Estimates for ideal, clean interfaces

estimated r²SCAN+rVV10 predicts that BiTaO4(110) covered by OsSi(110) has a work of separation of 2.02 J/m².
estimated r²SCAN+rVV10 predicts that TiAl3(112) covered by Rh2P(110) has a work of separation of 3.53 J/m².
estimated r²SCAN+rVV10 gives Ta(110) on CaO(110) (rock salt structure) (remark: this method failed a lab check: a work of adhesion's change between two substrates) a work of separation of 1.94 J/m².
estimated r²SCAN+rVV10 gives VN(100) covered by TiC(100) a work of separation of 1.51 J/m².
estimated r²SCAN+rVV10 gives W2C(010) covered by Ga(100) a work of separation of 3.45 J/m².
estimated r²SCAN+rVV10 predicts that Fm-3m Li2Te(111) on Pmn21 Cu2HgSiSe4(010) has a work of separation of 0.35 J/m².
estimated r²SCAN+rVV10 gives R-3 ZnPdF6(12-32) on P63mc CuI(10-10) a work of separation of 0.78 J/m².
estimated r²SCAN+rVV10 gives Mg2NF(100) covered by CuAl2(110) (remark: this method failed a lab check: work of separation) a work of separation of 1.31 J/m².
estimated r²SCAN+rVV10 predicts that BaSiN2(010) covered by Mo(110) (remark: this method failed a lab check: work of separation) has a work of separation of 0.67 J/m².
estimated r²SCAN+rVV10 gives SiO2(001) (I-42d) covered by rhombohedral Ga2O3(10-11) a work of separation of 1.89 J/m².
estimated r²SCAN+rVV10 gives TbVO4(100) covered by Bi2Ru2O7(111) (remark: this method failed a lab check: work of separation) a work of separation of 1.21 J/m².
estimated r²SCAN+rVV10 predicts that Cmc21 K2Se3(010) on Pm-3m TlBr(100) has a work of separation of 0.51 J/m².
estimated r²SCAN+rVV10 predicts that ZnGeP2(100) covered by Pd(100) (remark: this method failed a lab check: work of separation) has a work of separation of 3.12 J/m².
estimated r²SCAN+rVV10 predicts that the Ca(111)/AlF3(11−20) interface (remark: this method failed a lab check: a work of adhesion's change between two substrates) has a work of separation of 0.89 J/m².
estimated r²SCAN+rVV10 gives R-3m Ba3Nb2O8(01-12) on C2/m Gd3BiO3(100) a work of separation of 1.21 J/m².
estimated r²SCAN+rVV10 predicts that V2MoO8(010) covered by CaZrO3(100) has a work of separation of 1.94 J/m².
estimated r²SCAN+rVV10 gives the AgMg(110)/HfGeO4(112) interface (remark: this method failed a lab check: a work of adhesion's change between two substrates) a work of separation of 1.88 J/m².
estimated r²SCAN+rVV10 predicts that Pm-3m NbO(100) on F-43m InP(100) (remark: this method failed a lab check: work of separation) has a work of separation of 3.17 J/m².
estimated r²SCAN+rVV10 predicts that Sr3BiN(110) covered by CaCl2(010) has a work of separation of 0.42 J/m².
estimated r²SCAN+rVV10 gives Cu2GeTe3(010) covered by Ti3Al(20-21) a work of separation of 2.28 J/m².
estimated r²SCAN+rVV10 gives Ag2BaS2(0001) covered by Hf5Te4(110) (remark: this method failed a lab check: work of separation) a work of separation of 0.76 J/m².
estimated r²SCAN+rVV10 predicts that AlN(11-20) covered by HoHg(110) (remark: this method failed a lab check: work of separation) has a work of separation of 1.84 J/m².
estimated r²SCAN+rVV10 gives Nb3Al2C(100) covered by Ta2Se3(10-1) a work of separation of 1.57 J/m².
estimated r²SCAN+rVV10 gives V2AlC(0001) covered by Ni3Si(111) a work of separation of 5.45 J/m².
estimated r²SCAN+rVV10 gives Hf5Te4(100) covered by MgPd(111) a work of separation of 1.67 J/m².
estimated r²SCAN+rVV10 predicts that Fm-3m ZrN(100) on Pm-3m Cu3Au(100) has a work of separation of 2.41 J/m².
estimated r²SCAN+rVV10 predicts that ThO2(110) covered by AuSn(10-11) (remark: this method failed a lab check: work of separation) has a work of separation of 0.89 J/m².
estimated r²SCAN+rVV10 gives P4/nmm NdOBr(001) on Fm-3m CaSe(100) a work of separation of 0.51 J/m².
estimated r²SCAN+rVV10 predicts that Fd-3m TiW(110) [bcc (110)] on Immm Nb3B4(001) has a work of separation of 4.4 J/m².
estimated r²SCAN+rVV10 predicts that Ce(001) on TiO2(001) (brookite structure) (remark: this method failed a lab check: a work of adhesion's change between two substrates) has a work of separation of 2.38 J/m².
estimated r²SCAN+rVV10 predicts that SrRuO3(010) covered by Ta2B(001) has a work of separation of 6.21 J/m².
estimated r²SCAN+rVV10 predicts that Pd(111) covered by Zr2Se(010) has a work of separation of 4.12 J/m².